Estimated by a model fitted to DFT

We ran estimated r2SCAN+rVV10 on I4/mcm W2B(101) on Fm-3m HgPo(100) and found that its work of separation is 2.27 J/m².